Estimated by a model fitted to DFT

polar orthorhombic HfO2, Cu interstitial beside Si at a Hf site by ML-HSE06 (remark: shallow levels aren't counted) => E(+3/+2) − E_VBM 0.69 eV
silicon, Ag on Si's site next to Zn on Si's site by ML-HSE06 (remark: shallow levels aren't counted) => position of the +1/0 level above the VBM 0.09 eV